ML-r²SCAN and r²SCAN+rVV10 gives NiHf3S6 in C2/m an ε_∞ of 12.

ML-r2SCAN predicts that V₂In₁₈Bi₆O₄₁ in P222, orthorhombic has an ε_∞ of 4.9.

ML-HSE06 gives LiNbO3 in Pm-3m an ε_∞ of 5.3.

ML-HSE06 predicts that In₂GaP₃Se₆O₆ in C2, monoclinic has an ε_∞ of 4.4.

ML-r2SCAN gives CaTaTiGaO7 in Pbcn a high-frequency dielectric constant ε_∞ (r2SCAN) of 4.4.

ML-HSE06 gives Ra(BF₄)₂ in C2/m, monoclinic an ε_∞ of 2.0.

ML-r2SCAN gives SnSbO₂Cl in Cmcm, orthorhombic an ε_∞ of 5.3.

ML-r2SCAN predicts that LiAlO₂ in Pna2₁, orthorhombic has an ε_∞ of 2.7.

ML-HSE06 predicts that MgScReN4 in Pnma has an ε_∞ of 5.9.

ML-HSE06 predicts that B₂TeSe₂ in Immm, orthorhombic has an ε_∞ of 7.6.

ML-r2SCAN gives CsNH₂ in P1, triclinic an ε_∞ of 2.8.

ML-r²SCAN and r²SCAN+rVV10 gives SnTe2 in I-42d an ε_∞ of 10.